Machine-learning estimates, not calculations

We ran surrogate r2SCAN+rVV10 on tetragonal Pt₂Si(101)/trigonal CaZn₂As₂(0001) (remark: this method failed a lab check: work of separation) and found that its work of separation is 1.8 J m⁻². We ran surrogate r2SCAN+rVV10 on cubic TiIr₃(111)/cubic Li₂AgSb(110) (remark: this method failed a lab check: work of separation) and found that its work of separation is 2.5 J m⁻². We ran surrogate r2SCAN+rVV10 on cubic Ba₂MgWO₆(110)/tetragonal CuGaS₂(101) and found that its work of separation is 0.6 J m⁻². When rhombohedral HgIn(011̄2)/trigonal CdAs₂O₆(101̄0) is calculated with surrogate r2SCAN+rVV10 (remark: this method failed a lab check: work of separation), the work of separation is 1.4 J m⁻². When rhombohedral CaCO₃(213̄4)/orthorhombic BaCu₂Se₂(001) is calculated with surrogate r2SCAN+rVV10, the work of separation is 0.9 J m⁻². We ran surrogate r2SCAN+rVV10 on cubic HoHg(110)/tetragonal Ba₃SiO₅(112) (remark: this method failed a lab check: work of separation) and found that its work of separation is 1.3 J m⁻². When P63/mmc Re(10-10) on P42/mnm Ti2N(110) is calculated with surrogate r2SCAN+rVV10, the work of separation is 4.8 J m⁻². When orthorhombic LaYO₃(100)/rhombohedral MoS₂(0001) is calculated with surrogate r2SCAN+rVV10, the work of separation is 0.5 J m⁻².